Estimates, from a fitted model

ML-estimated atomic volume [Å³]:
Ga<sub>4</sub>Ti<sub>3</sub>Co is 15.08
In<sub>7</sub>Ho<sub>4</sub>Si<sub>5</sub> is 21.6
NiSb3 is 23.1
Cl<sub>13</sub>NaTi<sub>6</sub> is 22.2
Ca3Se2Cl2 is 26.6
CrRb<sub>9</sub>N<sub>3</sub>Cl<sub>3</sub> is 31.5
Re<sub>7</sub>Dy<sub>2</sub>B<sub>3</sub> is 14.30
Pt<sub>2</sub>Al<sub>8</sub>Lu is 16.95
RbTiV<sub>0.05</sub>P<sub>0.95</sub>O<sub>5</sub> is 13.97
AuAlBa is 27.1
Sn<sub>2</sub>Cd<sub>2</sub>As<sub>3</sub>P is 27.1
AgCaGe is 21.4
Ti<sub>5</sub>SnGa<sub>2</sub> is 17.28
Pr0.25La0.75I3 is 39.2
Sn<sub>2</sub>GaRb<sub>2</sub> is 37.9
PtTi<sub>2</sub>Pr<sub>2</sub>BaO<sub>9</sub> is 13.20